Approximate values from a learned model for known or invented materials (not calculations).

crystal; space group; method; result
LaCoAl11; C2/m; ML-r²SCAN; interband contribution to ε_2 at 2 eV 30
Ti2RhCu; P4/mbm; ML-r²SCAN; ε_1 at 633 nm -3